CaAcPt4 [F-43m, No. 216] | ML-DFT-r2SCAN | Fermi-surface rms average of vF 4.46 ×10⁵ m/s
Hf2ZrNi2PdZn3 [I4mm] | ML-DFT-r2SCAN | Fermi-surface rms average of vF 3.60 ×10⁵ m/s